Neural-network predictions for possibly hypothetical materials (not calculations)

ML-r2SCAN run on BaCaSn (No. 2), neutral vacancy on the Sn sublattice, tin-rich environment finished: defect formation energy = 2.9 eV
ML-r2SCAN with HSE06's shift run on amorphous (Ga0.91Al0.09)2O3 (remark: a learned potential made the glass; this method failed a lab check) finished: estimated Tauc gap = 3.4 eV
ML-r2SCAN+rVV10 run on Si3Hg4GeN8(10-1) slab (No. 5) finished: ionization potential = 5.6 eV
ML-r2SCAN with HSE06 band edges run on H-terminated diamond (110) with a LaH2 overlayer (remark: this method failed a lab check) finished: electron barrier = 4.1 eV
ML-r2SCAN run on Mn12Tl (No. 204) finished: estimated band gap = 0.0 eV
ML-r2SCAN+rVV10 run on Cs2ZrSb2 (Ibam) finished: mean electron mass = 1.4 electron masses
ML-r2SCAN+rVV10 run on SbCN2S2F6 (P-1), (100) surface finished: surface energy = 0.1 J/m²
ML-r2SCAN+rVV10 run on amorphous N-H-Si-O (29 at.% H, 22 at.% Si and 13 at.% O, balance N, density 2.686 g/cm³) (remark: a learned potential made the glass) finished: Young's modulus = 171 GPa